| Formula | Symmetry | Case | Theory | Remark | Formation energy for E$_F$ in the middle of the band gap [eV] |
|---|---|---|---|---|---|
| CuBS$_2$ | P$\bar{4}$m2 | Cl$_{S}$ defect, in the growth limit that most favours this defect | ML-r²SCAN with HSE06 band edges | further charges may be stable | 2.1 |